{"formula": "Ag2ScInO4 (silver scandium indium oxide)", "sg": "No. 164", "case": "H_i center", "xc": "ML-r2SCAN with HSE06 band edges", "remark": "further charges may be stable", "transition level above valence band (+1/0) [eV]": 2.1}
{"formula": "Mg2ZnO3", "sg": "P-3m1", "case": "Si on Zn's site", "xc": "ML-r2SCAN with HSE06 band edges", "remark": "further charges may be stable", "transition level above valence band (+1/0) [eV]": 4.5}
{"formula": "SrBe4O5", "sg": "Pnna", "case": "P on O's site", "xc": "ML-DD-RSH-CAM", "remark": "further charges may be stable", "transition level above valence band (+1/0) [eV]": 3.9}
{"formula": "ordered Mg0.5Cd0.5GeAs2", "sg": "No. 82", "case": "Ga_Ge center", "xc": "ML-r2SCAN+rVV10 with HSE06 band edges", "remark": "further charges may be stable", "transition level above valence band (+1/0) [eV]": 0.0}
{"formula": "SrCe2O5", "sg": "Cmcm", "case": "interstitial Sr", "xc": "ML-DFT-HSE06", "remark": "further charges may be stable", "transition level above valence band (+1/0) [eV]": 3.6}
{"formula": "AlNO2Zn2", "sg": "No. 36", "case": "H_i center", "xc": "ML-r2SCAN with HSE06 band edges", "remark": "further charges may be stable", "transition level above valence band (+1/0) [eV]": 3.3}
{"formula": "AgMg2InS4 (silver magnesium indium sulfide)", "sg": "No. 121", "case": "Cr_Mg center", "xc": "ML-DFT-HSE06", "remark": "further charges may be stable", "transition level above valence band (+1/0) [eV]": 0.8}
{"formula": "GeO4Zr", "sg": "No. 88", "case": "Va_Zr center", "xc": "ML-r2SCAN with HSE06 band edges", "remark": "further charges may be stable", "transition level above valence band (+1/0) [eV]": 1.4}
{"formula": "FNSr2", "sg": "No. 227", "case": "C_N center", "xc": "ML-r2SCAN with HSE06 band edges", "remark": "further charges may be stable", "transition level above valence band (+1/0) [eV]": 1.1}
{"formula": "Ca2O4Si", "sg": "No. 139", "case": "Cl_O center", "xc": "ML-r2SCAN with HSE06 band edges", "remark": "further charges may be stable", "transition level above valence band (+1/0) [eV]": 6.0}
{"formula": "Zn4(P2S6)3", "sg": "C2/m", "case": "F on S's site", "xc": "ML-r2SCAN+rVV10 with HSE06 band edges", "remark": "further charges may be stable", "transition level above valence band (+1/0) [eV]": 1.3}
{"formula": "Sb2OS2", "sg": "P-1", "case": "Sn on Sb's site", "xc": "ML-r2SCAN+rVV10 with HSE06 band edges", "remark": "further charges may be stable", "transition level above valence band (+1/0) [eV]": 0.6}
{"formula": "O7P3", "sg": "No. 9", "case": "Va_O center", "xc": "ML-DFT-HSE06", "remark": "further charges may be stable", "transition level above valence band (+1/0) [eV]": 1.6}
{"formula": "ThZnMo3O11 (thorium zinc molybdenum oxide)", "sg": "No. 12", "case": "Va_O center", "xc": "ML-r2SCAN with HSE06 band edges", "remark": "further charges may be stable", "transition level above valence band (+1/0) [eV]": 1.3}
{"formula": "InBaO4 (indium barium oxide)", "sg": "No. 63", "case": "Mn_In center", "xc": "ML-r2SCAN with HSE06 band edges", "remark": "further charges may be stable", "transition level above valence band (+1/0) [eV]": 1.2}
{"formula": "half-Heusler PtSbTm", "case": "Se_Sb center", "xc": "ML-r2SCAN with HSE06 band edges", "remark": "further charges may be stable; 4f levels left out", "transition level above valence band (+1/0) [eV]": 0.6}